Neural-network predictions for known or invented materials (not first-principles results).

[ML-DD-RSH-CAM] MgSiAs2 (I-42d), Si on As's site (remark: further charges may be stable): transition level above valence band (0/-1) = 0.91 eV
[ML-hybrid DFT (HSE06)] tetragonal Ba₂ZrO₄ (I4/mmm), nickel incorporated on the zirconium sublattice (Ni_{Zr}) (remark: further charges may be stable): transition level above valence band (0/-1) = 1.16 eV
[ML-hybrid DFT (HSE06)] monoclinic BaGa₂Ge₂O₈ (P2₁/c), manganese incorporated on the gallium sublattice (Mn_{Ga}) (remark: further charges may be stable): transition level above valence band (0/-1) = 3.43 eV
[ML-hybrid DFT (HSE06)] hexagonal BeO (P6₃mc), antisite beryllium on the oxygen sublattice (Be_{O}) (remark: further charges may be stable): transition level above valence band (0/-1) = 5.73 eV